Surrogate-model predictions

At the ML-estimated r²SCAN+rVV10 level, the Pd2B(110)/ZrTe(10-11) interface shows an interface separation energy of 2.54 J/m². According to ML-estimated r²SCAN+rVV10, the YPt3(111)/TaN(10-10) (P-62m) interface has an interface separation energy of 4.74 J/m². At the ML-estimated r²SCAN+rVV10 level, the LaPt2(110)/V(110) interface shows an interface separation energy of 3.77 J/m². At the ML-estimated r²SCAN+rVV10 level, P3121 IrGe4(10-11) on Fm-3m Li2S(110) (remark: this method failed a lab check: work of separation) shows an interface separation energy of 0.53 J/m². At the ML-estimated r²SCAN+rVV10 level, the Ag3Sn(001)/Pd3S(111) interface shows an interface separation energy of 2.44 J/m². At the ML-estimated r²SCAN+rVV10 level, the monoclinic Al2O3(100)/LaSF(001) interface shows an interface separation energy of 0.36 J/m². At the ML-estimated r²SCAN+rVV10 level, the NiAs(10-10)/SrCaSi(100) interface (remark: this method failed a lab check: work of separation) shows an interface separation energy of 1.74 J/m². At the ML-estimated r²SCAN+rVV10 level, Pb(001) on a CoSi2(110) substrate (remark: this method has passed no lab check, and failed one on pairs that react) shows a work of interfacial separation per unit area of 1.46 J/m². At the ML-estimated r²SCAN+rVV10 level, Cu3Au(111) on a Na2O(110) substrate (remark: this method failed a lab check: a work of adhesion's change between two substrates) shows a work of interfacial separation per unit area of 1.1 J/m². At the ML-estimated r²SCAN+rVV10 level, the Pt(100)/tetragonal MoO2(001) interface shows an interface separation energy of 2.2 J/m². At the ML-estimated r²SCAN+rVV10 level, the LaCd(110)/Cu3VSe4(110) interface (remark: this method failed a lab check: work of separation) shows an interface separation energy of 1.61 J/m². At the ML-estimated r²SCAN+rVV10 level, the TbZn(110)/PtTe2(0001) interface shows an interface separation energy of 1.64 J/m². At the ML-estimated r²SCAN+rVV10 level, the YGa2(0001)/Cs2ZrCl6(111) interface (remark: this method failed a lab check: work of separation) shows an interface separation energy of 0.63 J/m². According to ML-estimated r²SCAN+rVV10, the Lu2WO6(101)/Ba2OTe(001) interface has an interface separation energy of 0.95 J/m². According to ML-estimated r²SCAN+rVV10, the Ag(110)/CsHgF3(110) interface (remark: this method failed a lab check: work of separation) has an interface separation energy of 1.06 J/m². According to ML-estimated r²SCAN+rVV10, the PdTe(10-10)/CsGeI3(11-20) interface (remark: this method failed a lab check: work of separation) has an interface separation energy of 0.3 J/m².